# A fitted model's guesses for possibly hypothetical materials (not simulated directly)

ML-r2SCAN+rVV10 gives Ir(111)/Mo2N(101) (remark: this method failed a lab check) a work of interfacial separation per unit area of 4.1 J/m².

ML-r²SCAN gives a (010)-oriented surface of Cs2NaKHfS4 [P-1] a surface energy per unit area of 0.2 J/m².

ML-r2SCAN+rVV10 gives GaAlSe3 [R-3] a conduction-band effective mass of 0.27 m_0.

ML-r²SCAN gives amorphous Y62Ti13Nb18Si7 (remark: a learned potential made the glass; the modulus is about 15% above a fully relaxed glass's) a Young's modulus of elasticity of 49 GPa.

ML-r²SCAN gives the a-SiO2–largely disordered CdPt interface (remark: a learned potential made the glass) a W_sep (unrelaxed) of 0.6 J/m².

ML-r2SCAN with HSE06 band edges gives the interface between YAu and AlGaN2(10-10) (remark: this method failed a lab check) an electron Schottky barrier of 1.8 eV.

ML-r²SCAN predicts that Ca2Pd2Ag [C2/c] has a bulk elastic modulus of 67 GPa.

ML-r2SCAN+rVV10 gives TiAl(101)/Ta-terminated Ta2N(10−11) (remark: this method failed a lab check) a work of interfacial separation per unit area of 4.1 J/m².

ML-r²SCAN predicts that TiV2P2Pt3S14 [P-1] has a conduction-band effective mass of 5 m_0.

ML-PBE0 predicts that Ba5(BO3)3I [C2221] has an estimated bandgap energy of 5.9 eV.

ML-r2SCAN+rVV10 predicts that Sn10Ge2Se9S3 [C2/m] has a plasma energy of 0.9 eV.

ML-r²SCAN predicts that Zn7Ga2 [P-31m] has an estimated bandgap energy of 0.0 eV.

ML-r2SCAN+rVV10 with HSE06 band edges predicts that the PbTe(111)/tetragonal BaTiO3(110) heterojunction has a valence band lineup (PbTe measured from BaTiO3) of 2.8 eV.

ML-r²SCAN predicts that MnCd7Te8O24 [I-42m] has an electronic contribution to the dielectric constant of 4.3.

ML-r2SCAN+rVV10 gives GeTa2O7 [C2] a formation energy from the elements of -2.7 eV/atom.

ML-r2SCAN+rVV10 with HSE06 band edges predicts that a tin dopant on a bismuth site (Sn_Bi) in Ba2BiInSe5 [Cmc21] (remark: further charges may be stable) has a donor level (+/0) above Ev of 0.9 eV.

ML-r²SCAN gives a (010)-oriented surface of Ho2Si2S7 [C2/m] (from the bulk band edges) (remark: 4f levels left out) an ionization energy of 6.0 eV.

ML-r²SCAN predicts that Mo solute in hcp Co at 650 K has an intergranular segregation free energy of -0.2 eV.

ML-r²SCAN gives the (331) surface of LiScPdGe [F-43m] an ionization energy of 3.2 eV.

ML-r2SCAN+D3 predicts that amorphous germanium-arsenic-antimony-tellurium-sulfur (8 at.% Ge, 26 at.% As, 36 at.% Sb, 18 at.% Te and 12 at.% S) (remark: a learned potential made the glass) has an energy of formation per atom of 0.0 eV/atom.

an ML model of a learned potential gives amorphous Al-Si-La-Ti-O (cation ratio Al:Si:La:Ti = 42:32:20:6) a ρ_mass of 3.5 g/cm3.

ML-r²SCAN gives Mg3PdGa2Zn3 [P-62m] a bulk elastic modulus of 75 GPa.

ML-r²SCAN gives Y2PbSiN4 [I-4] a lattice contribution to the thermal conductivity at room temperature (directional average, single isotope per element, r2SCAN + BTE) of 4 W/mK.

ML-r²SCAN predicts that amorphous (Hf0.73Ti0.18Si0.09)O2 (remark: a learned potential made the glass) has a DC dielectric constant of 19.